Estimated by a model fitted to DFT

surrogate r2SCAN+rVV10 predicts that a trigonal titanium ditelluride (0001)/WC-type zirconium monotelluride (10-10) junction has a separation work of 0.28 J/m².

surrogate r2SCAN+rVV10 gives a film of aluminum(111) on magnesium aluminate (001) (remark: this method failed a lab check: a work of adhesion's change between two substrates) an ideal work of separation (W_sep) of 0.48 J/m².

surrogate r2SCAN+rVV10 predicts that an orthorhombic Ir3Si4(100)/cubic lithium bromide (110) junction (remark: this method failed a lab check: work of separation) has a separation work of 0.5 J/m².

surrogate r2SCAN+rVV10 predicts that a tetragonal pentamolybdenum trisilicide (100)/bcc niobium(110) junction has a separation work of 4.79 J/m².

surrogate r2SCAN+rVV10 gives a rhombohedral strontium nitride iodide (10-14)/rhombohedral RbLaSe2(0001) junction a separation work of 0.22 J/m².

surrogate r2SCAN+rVV10 gives a hexagonal chromium aluminum carbide (0001)/trigonal IrGe4(0001) junction a separation work of 3.92 J/m².

surrogate r2SCAN+rVV10 gives P4/nmm BiOF(001) on R-3c LaAlO3(10-14) a separation work of 0.93 J/m².

surrogate r2SCAN+rVV10 predicts that a trigonal tantalum hemicarbide (0001)/orthorhombic palladium monosilicide (011) junction has a separation work of 3.89 J/m².

surrogate r2SCAN+rVV10 gives a cubic LaRu2(100)/spinel magnesium indium sulfide (100) junction (remark: this method failed a lab check: work of separation) a separation work of 2.83 J/m².

surrogate r2SCAN+rVV10 gives a cubic lutetium monosulfide (100)/hexagonal zinc oxide (10-10) junction (remark: this method failed a lab check: work of separation) a separation work of 1.71 J/m².

surrogate r2SCAN+rVV10 predicts that an orthorhombic barium metaplumbate (100)/cubic TiPtSn(110) junction has a separation work of 3.95 J/m².

surrogate r2SCAN+rVV10 gives R-3m SrSn2As2(0001) on Pmmn Cu3Sn(021) a separation work of 0.85 J/m².

surrogate r2SCAN+rVV10 gives a hexagonal PtSn(10-10)/fcc lead(111) junction a separation work of 1.44 J/m².

surrogate r2SCAN+rVV10 predicts that a hexagonal tantalum diboride (10-11)/hexagonal LaCu2(10-11) junction has a separation work of 2.61 J/m².

surrogate r2SCAN+rVV10 predicts that Pm-3m CoAl(110) on P3221 SiO2(10-11) (remark: this method failed a lab check: work of separation) has a separation work of 2.33 J/m².

surrogate r2SCAN+rVV10 predicts that Pm-3m Ti3InN(110) on R-3c AlF3(01-12) (remark: this method failed a lab check: work of separation) has a separation work of 1.19 J/m².